Surrogate-model predictions

Within estimated r2SCAN+rVV10, orthorhombic Nb3B4(001)/orthorhombic Pt2Ge3(001) is found to have an ideal work of separation of 3.53 J m-2.
Within estimated r2SCAN+rVV10, TiAl3-type NbGa3(101)/monoclinic Nb2Se(001) is found to have an ideal work of separation of 1.63 J m-2.
PtSi(111) covered by Ag(111) was studied in estimated r2SCAN+rVV10 (remark: this method has passed no lab check, and failed one on pairs that react), where its ideal work of separation equals 2.1 J m-2.
Fm-3m ScB12(111) on Fm-3m YB12(111) was studied in estimated r2SCAN+rVV10, where its ideal work of separation equals 6.09 J m-2.
Within estimated r2SCAN+rVV10, hexagonal Ti(10-11)/hexagonal Hf(10-10) is found to have an ideal work of separation of 3.99 J m-2.
rhombohedral Sb(0001)/trigonal CaZn2As2(10-11) was studied in estimated r2SCAN+rVV10 (remark: this method failed a lab check: work of separation), where its ideal work of separation equals 0.45 J m-2.
cubic ZrRu(110)/cubic ScPt(111) was studied in estimated r2SCAN+rVV10, where its ideal work of separation equals 3.4 J m-2.
face-centered cubic Au(111)/orthorhombic FeB(110) was studied in estimated r2SCAN+rVV10, where its ideal work of separation equals 2.26 J m-2.
L12 ScRh3(110)/tetragonal Ta2Se(001) was studied in estimated r2SCAN+rVV10, where its ideal work of separation equals 1.73 J m-2.
Within estimated r2SCAN+rVV10, orthorhombic Pt2Ge3(100)/orthorhombic KAuO2(001) (remark: this method failed a lab check: work of separation) is found to have an ideal work of separation of 0.41 J m-2.
cubic NiAl(110)/tetragonal InGaAs2(100) [zincblende (110)] was studied in estimated r2SCAN+rVV10 (remark: this method failed a lab check: work of separation), where its ideal work of separation equals 1.59 J m-2.
Within estimated r2SCAN+rVV10, TiSi2(010) [Cmcm]/orthorhombic ScAlN2(010) [wurtzite (10-10)] (remark: this method failed a lab check: work of separation) is found to have an ideal work of separation of 2.37 J m-2.